A machine-learned model estimated all of the following values to approximate the stated functional; they are not calculations or measurements. Some random noise has been added.

Using ML-estimated DFT (r2SCAN), we find that the energy of segregation (dopant at the optimal interface site minus dopant in the semiconductor) for the a-Sc0.6La0.4O1.5/Si (001) interface with an extra hydrogen atom between lattice sites (remark: an idealized interface; a learned potential made the glass) is -1.67 eV.
If you need the interfacial segregation energy (energy at the preferred interface site, taking the semiconductor interior as zero) for zinc occupying one Si site at the SiGe (001) face beneath a layer of a-Dy0.9Si0.1O1.55 (remark: an idealized interface; a learned potential made the glass), ML-estimated DFT (r2SCAN) gives 0.2 eV.
If ML-estimated hybrid DFT (HSE06) is used for a complex of Nb incorporated on the Ge sublattice and Al incorporated on the Si sublattice in zinc-blende Si$_{0.5}$Ge$_{0.5}$ (an ordered alloy), the resulting binding energy (positive if they attract) (between neutral defects) is 0.47 eV.
With ML-estimated DFT (r2SCAN), the relaxed work of separation for an interface holding chlorine at 0.19 monolayer coverage between TiN (001) and pseudobrookite-structured Ta3N5 (110) (remark: not checked against measurements) is 0.31 J m-2.
